Approximate values from a learned model:

Within ML-r²SCAN+rVV10, an Ag(111) coating on zinc blende-structured SiC(110) (remark: this method failed a lab check) is found to have an ideal work of separation (W_sep) of 1.87 J/m2. a Ru(0001) coating on ZrSi₂(001) was studied in ML-r²SCAN+rVV10 (remark: this method failed a lab check), where its ideal work of separation (W_sep) equals 4.46 J/m2. Within ML-r²SCAN+rVV10, La(001) on PbWO4(101) (scheelite structure) (remark: this method failed a lab check) is found to have an ideal work of separation (W_sep) of 1.86 J/m2. Cu3Au(111) on In2O3(110) (bixbyite structure) was studied in ML-r²SCAN+rVV10 (remark: this method failed a lab check), where its ideal work of separation (W_sep) equals 1.48 J/m2. Within ML-r²SCAN+rVV10, a Pt₃Sn(111) coating on La₂SiO₅(1̄01) (remark: this method failed a lab check) is found to have an ideal work of separation (W_sep) of 1.03 J/m2. Within ML-r²SCAN+rVV10, a Ru(0001) coating on NiSi₂(110) (remark: this method failed a lab check) is found to have an ideal work of separation (W_sep) of 4.47 J/m2. Within ML-r²SCAN+rVV10, RuAl(110) on Sr-ended SrMoO3(001) (cubic perovskite structure) (remark: this method failed a lab check) is found to have an ideal work of separation (W_sep) of 1.35 J/m2. Within ML-r²SCAN+rVV10, a Cu₃Au(111) coating on Al-terminated Ti₃AlC₂(0001) (remark: this method failed a lab check) is found to have an ideal work of separation (W_sep) of 3.10 J/m2. Within ML-r²SCAN+rVV10, a Bi(0001) coating on Ti-terminated Ti₅Si₃(101̄1) (remark: this method failed a lab check) is found to have an ideal work of separation (W_sep) of 1.79 J/m2. an Os(0001) coating on Ta₂O₅(111) was studied in ML-r²SCAN+rVV10 (remark: this method failed a lab check), where its ideal work of separation (W_sep) equals 1.42 J/m2. Within ML-r²SCAN+rVV10, a NiAl(110) coating on Mo-terminated MoB₂(0001) (remark: this method failed a lab check) is found to have an ideal work of separation (W_sep) of 4.23 J/m2. Within ML-r²SCAN+rVV10, a Ni(111) coating on SnO(001) (remark: this method failed a lab check) is found to have an ideal work of separation (W_sep) of 1.75 J/m2. Within ML-r²SCAN+rVV10, a K(110) coating on Y-terminated YB₂(112̄1) (remark: this method failed a lab check) is found to have an ideal work of separation (W_sep) of 0.61 J/m2. Within ML-r²SCAN+rVV10, an Ag(001) coating on S-terminated Ti₂SC(0001) (remark: this method failed a lab check) is found to have an ideal work of separation (W_sep) of 1.55 J/m2. a Mg(0001) coating on α-silicon nitride-structured Si₃N₄(101̄0) was studied in ML-r²SCAN+rVV10 (remark: this method failed a lab check), where its ideal work of separation (W_sep) equals 2.20 J/m2. a Cu₃Au(111) coating on LiTaO₃(112̄0) was studied in ML-r²SCAN+rVV10 (remark: this method failed a lab check), where its ideal work of separation (W_sep) equals 0.97 J/m2. Within ML-r²SCAN+rVV10, a Cr(110) coating on NbN(110) (remark: this method failed a lab check) is found to have an ideal work of separation (W_sep) of 3.87 J/m2. a Ta(110) coating on NiGe(210) was studied in ML-r²SCAN+rVV10 (remark: this method failed a lab check), where its ideal work of separation (W_sep) equals 3.66 J/m2. Within ML-r²SCAN+rVV10, an Ir(001) coating on B₂O₃(011̄1) (remark: this method failed a lab check) is found to have an ideal work of separation (W_sep) of 0.50 J/m2. a Ni(001) coating on N-terminated Ta₂N(0001) was studied in ML-r²SCAN+rVV10 (remark: this method failed a lab check), where its ideal work of separation (W_sep) equals 3.11 J/m2. Ga(010) on MoC(10−11) (tungsten carbide structure) was studied in ML-r²SCAN+rVV10 (remark: this method failed a lab check), where its ideal work of separation (W_sep) equals 2.77 J/m2. Within ML-r²SCAN+rVV10, a Ni(111) coating on BaO-terminated BaZrO₃(001) (remark: this method failed a lab check) is found to have an ideal work of separation (W_sep) of 1.02 J/m2. a La(001) coating on Mo-terminated MoC(0001) was studied in ML-r²SCAN+rVV10 (remark: this method failed a lab check), where its ideal work of separation (W_sep) equals 2.71 J/m2. Within ML-r²SCAN+rVV10, a Pt(111) coating on CuAlO₂(011̄2) (remark: this method failed a lab check) is found to have an ideal work of separation (W_sep) of 1.36 J/m2.